compound  symmetry  system  functional  remark  result
CaSi/ZnO(0001) contact  -  -  ML-DFT-r2SCAN  -  interfacial energy σ -3.49 J/m2
Sr3Ca3SnS8  R-3m  -  ML-DFT-r2SCAN  -  hole effective mass mh* 1.17 m0
BaGe7P12  R-3  Ba_i diffusion, ion charge: 3, path: the easiest  ML-r2SCAN+rVV10 on a learned potential's paths  -  migration barrier 1.36 eV
LiCoO2(0001) on an Y3Al5O12(110) substrate  -  -  ML-r2SCAN+rVV10 with HSE06 band edges  -  valence band step from Y3Al5O12 to LiCoO2 0.54 eV
ZnNiP2S6  P-3m1  -  ML-r2SCAN+rVV10  -  B0 34.6 GPa
PtSi(101) contact to SnO2(100)  -  -  ML-r2SCAN+rVV10 with HSE06 band edges  this method failed a lab check  n-type Schottky barrier height -0.19 eV
FeLaO3  R-3c  O vacancy hopping, ion charge: -2, path: the easiest  ML-r2SCAN on a learned potential's paths  -  migration barrier 0.54 eV
HgxMg1−xTe (x = 0.5)/CdTe interface, strained to InSb (001)  -  -  ML-HSE06 + spin-orbit coupling  this method failed a lab check  conduction band step from Hg0.5Mg0.5Te to CdTe 0.17 eV